Machine-learning estimates, not calculations

1. CaTi$_{2}$O$_{4}$(001) (Cmcm)/Ni$_{3}$Si(100) (Pm$\bar{3}$m) junction: estimated r2SCAN+rVV10 ideal work of separation (W$_{sep}$) 2.54 J/m²
2. NbPd$_{3}$(112) (I4/mmm)/Ca$_{2}$Ga$_{2}$O$_{5}$(010) (Ima2) junction: estimated r2SCAN+rVV10 (remark: this method failed a lab check: work of separation) ideal work of separation (W$_{sep}$) 2.31 J/m²
3. NbIr$_{3}$(110) (Pm$\bar{3}$m)/MgAl$_{2}$Se$_{4}$(0001) (R$\bar{3}$m) junction: estimated r2SCAN+rVV10 (remark: this method failed a lab check: work of separation) ideal work of separation (W$_{sep}$) 1.42 J/m²
4. K$_{2}$S(110) (Fm$\bar{3}$m)/GeO$_{2}$(100) (P4$_{2}$/mnm) junction: estimated r2SCAN+rVV10 ideal work of separation (W$_{sep}$) 0.56 J/m²
5. Mo$_{3}$Ga(110) (Pm$\bar{3}$n)/CdS(110) (F$\bar{4}$3m) junction: estimated r2SCAN+rVV10 (remark: this method failed a lab check: work of separation) ideal work of separation (W$_{sep}$) 2.46 J/m²
6. Cmce KO(010) on Fm-3m K2O(110): estimated r2SCAN+rVV10 ideal work of separation (W$_{sep}$) 0.58 J/m²
7. SrRuO$_{3}$(100) (Pnma)/KBr(110) (Fm$\bar{3}$m) junction: estimated r2SCAN+rVV10 (remark: this method failed a lab check: work of separation) ideal work of separation (W$_{sep}$) 0.53 J/m²
8. Cm AlGa3N4(010) [wurtzite (11-20)] on Pbca HfO2(010): estimated r2SCAN+rVV10 ideal work of separation (W$_{sep}$) 4.12 J/m²
9. CaCd$_{2}$P$_{2}$(10$\bar{1}$1) (P$\bar{3}$m1)/ZnO(10$\bar{1}$0) (P6$_{3}$mc) junction: estimated r2SCAN+rVV10 ideal work of separation (W$_{sep}$) 1.12 J/m²
10. I4/mcm Hf2Si(001) on Pnma ZrPtGe(001): estimated r2SCAN+rVV10 ideal work of separation (W$_{sep}$) 4.1 J/m²
11. F-43m ZnSe(110) on Fm-3m PbTe(110): estimated r2SCAN+rVV10 ideal work of separation (W$_{sep}$) 0.36 J/m²
12. interface between Be(0001) and KMgF$_{3}$(110): estimated r2SCAN+rVV10 (remark: this method failed a lab check: a work of adhesion's change between two substrates) separation work 0.55 J/m²
13. ZrC(100) (Fm$\bar{3}$m)/Ca$_{4}$Sb$_{2}$O(001) (I4/mmm) junction: estimated r2SCAN+rVV10 (remark: this method failed a lab check: work of separation) ideal work of separation (W$_{sep}$) 0.84 J/m²
14. Mo$_{5}$Si$_{3}$(110) (I4/mcm)/BaMoO$_{3}$(111) (Pm$\bar{3}$m) junction: estimated r2SCAN+rVV10 ideal work of separation (W$_{sep}$) 2.95 J/m²
15. ScB$_{2}$(0001) (P6/mmm)/TiSi$_{2}$(001) (Fddd) junction: estimated r2SCAN+rVV10 ideal work of separation (W$_{sep}$) 4.55 J/m²
16. P4/mmm TiAl(110) on Fm-3m Ni(100): estimated r2SCAN+rVV10 ideal work of separation (W$_{sep}$) 4.93 J/m²
17. CuAl$_{2}$(211) (I4/mcm)/Ti$_{3}$AlN(110) (Pm$\bar{3}$m) junction: estimated r2SCAN+rVV10 ideal work of separation (W$_{sep}$) 3.7 J/m²
18. MoP(10$\bar{1}$0) (P$\bar{6}$m2)/BP(110) (F$\bar{4}$3m) junction: estimated r2SCAN+rVV10 (remark: this method failed a lab check: work of separation) ideal work of separation (W$_{sep}$) 1.93 J/m²
19. Co$_{2}$FeSi(110) (Fm$\bar{3}$m)/Ca$_{3}$WO$_{6}$(010) (P2$_{1}$/c) junction: estimated r2SCAN+rVV10 (remark: this method failed a lab check: work of separation) ideal work of separation (W$_{sep}$) 1.86 J/m²
20. Li$_{2}$Se(111) (Fm$\bar{3}$m)/SrO(100) (Fm$\bar{3}$m) junction: estimated r2SCAN+rVV10 ideal work of separation (W$_{sep}$) 0.87 J/m²
21. F-43m BeTe (110) covered by Fm-3m K2PtCl6 (110): estimated r2SCAN+rVV10 ideal work of separation (W$_{sep}$) 0.2 J/m²
22. Na(100) (Im$\bar{3}$m)/Y$_{2}$Si$_{2}$O$_{7}$(110) (C2/m) junction: estimated r2SCAN+rVV10 (remark: this method failed a lab check: work of separation) ideal work of separation (W$_{sep}$) 0.5 J/m²
23. C(100) (Fd$\bar{3}$m)/BaMg$_{2}$As$_{2}$(10$\bar{1}$1) (P$\bar{3}$m1) junction: estimated r2SCAN+rVV10 ideal work of separation (W$_{sep}$) 1.37 J/m²
24. Pd$_{3}$Te$_{2}$(110) (Cmcm)/TeO$_{2}$(110) (P4$_{1}$2$_{1}$2) junction: estimated r2SCAN+rVV10 (remark: this method failed a lab check: work of separation) ideal work of separation (W$_{sep}$) 0.75 J/m²